{"compound": "K3VO3S", "space_group": "P21/m", "system": "Rh on V's site, in the growth that favours it most", "method": "ML-r2SCAN with HSE06 band edges", "remark": "further charges may be stable", "midgap formation energy [eV]": 1.95}
{"compound": "Ir2RhTi4 (0001)", "space_group": "R-3m", "method": "ML-r2SCAN", "surface energy γ [J/m^2]": 1.97}
{"compound": "HfInTe2", "space_group": "P-3m1", "system": "Hf–Te exchange defect, charge: 0", "method": "ML-r2SCAN+rVV10", "energy required to interchange two atoms on nearby lattice sites [eV]": 4.38}
{"compound": "65.2SnO2-12.4In2O3-22.5WO3 glass (mol%)", "method": "ML-r2SCAN with HSE06's shift", "remark": "a learned potential made the glass; this method failed a lab check", "estimated Eg (Tauc) [eV]": 3.24}
{"compound": "V3Sb (110) [Pm-3n] covered by SnTe (110) [Fm-3m]", "method": "ML-r2SCAN+rVV10", "remark": "this method failed a lab check", "work of separation per unit area [J/m^2]": 3.27}
{"compound": "Al2Zn3Sc3", "space_group": "Cmcm", "method": "ML-r2SCAN", "plasma energy ħω_p [eV]": 2.89}
{"compound": "film of YbIn (111) [Pm-3m] on ZnF2 (100) [P42/mnm]", "method": "ML-r2SCAN+rVV10 with HSE06 band edges", "remark": "this method failed a lab check", "n-type barrier height [eV]": 0.53}
{"compound": "TiYMgN3", "space_group": "Cmc21", "method": "ML-r2SCAN", "estimated VBM–CBM gap [eV]": 1.33}
{"compound": "W7Ti (211)", "space_group": "Im-3m", "method": "ML-r2SCAN", "workfunction [eV]": 4.19}
{"compound": "Sr5Ge2N6", "space_group": "P212121", "method": "ML-r2SCAN", "shear modulus [GPa]": 37.5}
{"compound": "Sn3Ga2CaSr2O12", "space_group": "I-4", "method": "ML-r2SCAN", "static dielectric constant": 16.4}
{"compound": "CaZnO2", "space_group": "I-42d", "system": "(102) surface, from the bulk band edges", "method": "ML-r2SCAN", "ionization potential (IP) [eV]": 4.71}
{"compound": "Sc2YAs3", "space_group": "P-3m1", "method": "ML-r2SCANh", "ΔEf [eV atom⁻¹]": -1.71}
{"compound": "81.7SiO2-18.3Ta2O5 glass (mol%)", "method": "ML-r2SCAN", "remark": "a learned potential made the glass", "estimated band gap Eg including band-tail states [eV]": 4.17}
{"compound": "WP4O12", "space_group": "P-1", "method": "ML-r2SCAN+U", "effective mass of holes [m0]": 18.5}
{"compound": "Hf2ZnO5", "space_group": "P21/c", "system": "Zn antisite on the Hf site", "method": "ML-DD-RSH-CAM", "remark": "further charges may be stable", "(0/−) level relative to the valence band maximum [eV]": 1.85}
{"compound": "V2Te4RhS2", "space_group": "P2/m", "method": "ML-r2SCAN+rVV10", "compression modulus [GPa]": 37.1}
{"compound": "PdRb2F6 (101)", "space_group": "I4/mmm", "system": "from the bulk band edges", "method": "ML-r2SCAN", "ionization potential (IP) [eV]": 7.54}
{"compound": "Nb4Ti3Ca3Li6O22", "space_group": "Pmna", "method": "ML-HSE06", "ε∞": 4.32}
{"compound": "Al2Ga3La2", "space_group": "Cmcm", "method": "ML-r2SCAN", "plasma energy ħω_p [eV]": 2.87}
{"compound": "Hf2Zr4ZnIr", "space_group": "P-4m2", "method": "ML-r2SCAN", "shear modulus [GPa]": 42.6}
{"compound": "Pb(111) on YAlO3(001) (orthorhombic perovskite structure)", "method": "ML-r2SCAN+rVV10 with HSE06 band edges", "n-type barrier height [eV]": 3.40}
{"compound": "SrSn3N2F2", "space_group": "Cm", "method": "ML-HSE06", "ΔEf [eV atom⁻¹]": -1.19}
{"compound": "ZrNbN2", "space_group": "P63/mmc", "system": "(0001) surface", "method": "ML-r2SCAN", "workfunction [eV]": 4.25}
{"compound": "Sn4Ag4Ba3", "space_group": "I-43m", "method": "ML-r2SCAN", "electron-phonon resistivity at 300 K [uOhm cm]": 77}
{"compound": "Zr15ScLiO31", "space_group": "P1", "method": "ML-r2SCAN", "static dielectric constant": 25.3}
{"compound": "MoTl gate on a-HfO2", "method": "ML-r2SCAN", "remark": "a learned potential made the glass; this method failed a lab check", "WF_eff [eV]": 3.96}
{"compound": "niobium (Nb)", "space_group": "I-43m", "system": "dilute Co impurity", "method": "ML-r2SCAN", "heat of solution ΔH_sol from the pure element [eV]": 0.28}
{"compound": "amorphous Sb52La48 oxynitride with 35% N", "method": "ML-r2SCAN", "remark": "a learned potential made the glass", "per-atom formation energy [eV atom⁻¹]": -1.95}
{"compound": "CaGeN2", "space_group": "I-42d", "system": "N antisite on the Ge site", "method": "ML-HSE06", "remark": "further charges may be stable", "(+/0) level relative to the valence band maximum [eV]": 1.94}
{"compound": "CaLaIn6", "space_group": "P4/mmm", "system": "neutral La vacancy, La-rich", "method": "ML-r2SCAN", "ΔEf [eV]": 2.98}
{"compound": "largely disordered LaRu gate on a-Al2O3, with 7 O/nm² at the interface", "method": "ML-r2SCAN", "remark": "a learned potential made the glass; this method failed a lab check", "WF_eff [eV]": 3.19}